# Surrogate-model predictions (not calculations)

* (0 1 0) In14N3P11 surface (space group P21/c, #14): ML-r²SCAN+rVV10 specific surface energy 0.8 J/m²
* Er3Sc2Ta5Ge10 (space group I4/mmm, #139): ML-DFT-r2SCAN plasma frequency 2.5 eV
* Rb8Fe (space group I4/mmm, #139): ML-r²SCAN+rVV10 predicted electronic band gap 0.0 eV
* GeSn (Sn content 12.5%)/ZnCdS (Zn content 37.5%) heterostructure, coherently strained to (110)-oriented Cd0.625Mg0.375S: ML-HSE06+SOC (remark: this method failed a lab check) Ev(Ge0.875Sn0.125) - Ev(Zn0.375Cd0.625S) 2.0 eV
* amorphous AlSrGeMgOx (Al:Sr:Ge:Mg = 45:27:16:12): an ML model of a learned potential mass density 3.5 g cm⁻³
* Pd (space group Fm-3m), dilute Ag solute: ML-DFT-r2SCAN solution energy E_sol (elemental solute reference) 0.0 eV
* Y2Pt2In (space group P4/mbm, #127): ML-DFT-r2SCAN intrinsic resistivity at 300 K 35 micro-ohm cm
* (1 0 0) V8N surface (space group P42/mnm, #136): ML-DFT-r2SCAN specific surface energy 2.8 J/m²
* K5Na5AlInSe8 (space group Pbca, #61): ML-r²SCAN+rVV10 G 11 GPa
* Ba4ZrS6 (space group R-3c, #167), Zr-site vacancy (VZr): ML-r²SCAN with HSE06 band edges (remark: further charges may be stable) (−1/0) level relative to the valence band maximum 1.2 eV
* Ta(110)–monolayer HfSe2 interface: ML-r²SCAN+rVV10 with HSE06 band edges (remark: this method failed a lab check) electron barrier height 0.3 eV
* Pt (space group Fm-3m, #225), magnesium dissolved at low concentration: ML-DFT-r2SCAN solution energy E_sol (elemental solute reference) -2.6 eV
* amorphous Si52Y41Mg7 oxide: an ML model of a learned potential mass density 3.6 g cm⁻³
* (2 1 0) Ga4SbAs3 surface (space group P-43m, #215), from the bulk band edges: ML-DFT-HSE06 ionization potential (IP) 5.0 eV
* Si16SeS31 (space group C2, #5): ML-r²SCANh ΔEf -0.7 eV atom⁻¹
* InAs2S4Cl (space group C2/m, #12), Sn at the As position (SnAs), in the growth limit that most favours this defect: ML-r²SCAN+rVV10 with HSE06 band edges (remark: further charges may be stable) defect formation energy at mid-gap 0.6 eV
* amorphous Si-Ba-Mg-O-N (cation ratio Si:Ba:Mg = 45:40:15, N/(N+O) = 0.23): ML-DFT-r2SCAN (remark: a learned potential made the glass) predicted bandgap energy with band tails included 2.8 eV
* monolayer PdSe2 on ZrC(100): ML-r²SCAN+rVV10 ideal work of separation (unrelaxed) 1.3 J/m²
* HfNb4SO3 (space group P-4m2): ML-DFT-r2SCAN predicted electronic band gap 0.0 eV
* C in the Co matrix (T = 900 K): ML-DFT-r2SCAN intergranular segregation free energy -0.6 eV
* Rb2Ni2PoO6 (space group C2/m, #12): ML-r²SCAN+U (remark: without LO-TO splitting) highest optical phonon frequency at Γ 557 cm-1
* Mg2Ge (space group Fm-3m, #225), Mg self-interstitial (Mg_i): ML-r²SCAN with HSE06 band edges (remark: further charges may be stable) (0/+1) level relative to the valence band maximum 0.5 eV
* orthorhombic Cu2GeTe3(101)/orthorhombic CaSc2O4(100) stack, lattice match 3: ML-r²SCAN+rVV10 with HSE06 band edges (remark: this method failed a lab check) electron barrier height 2.8 eV
* PbP6N12H4 (space group Fmm2, #42): ML-DFT-r2SCAN electron effective mass 1.5 m₀
* amorphous Si-Al-O-N (cation ratio Si:Al = 62:38, N/(N+O) = 0.38): an ML model of a learned potential mass density 2.8 g cm⁻³
* Sc3Zn5Ir2Pd3 (space group P63/m, #176): ML-DFT-r2SCAN predicted electronic band gap 0.0 eV
* La2ZnNiS5 (space group Pnma, #62): ML-r²SCAN+rVV10 electron effective mass 2.2 m₀
* CaLu4GaCu6O12 (space group Cm), (20-1) surface: ML-r²SCAN+rVV10 ionization potential (IP) 4.6 eV
* (0 1 0) TiSi2 surface (space group Cmcm, #63): ML-DFT-r2SCAN specific surface energy 1.8 J/m²
* (1 3 0) Sc4SiS2 surface (space group Cmcm, #63): ML-r²SCAN+rVV10 E_vac − EF 3.5 eV
* Pb4Au3C2BrO6 (space group P1): ML-DFT-r2SCAN hole effective mass mp* 1.3 m₀
* amorphous SiO2/HfO2 gate stack with 75% Na–25% Sr oxide dipole layer: ML-DFT-r2SCAN (remark: a learned potential made the glass; this method failed a lab check; the HfO2 is largely crystalline) ΔVth -1.53 V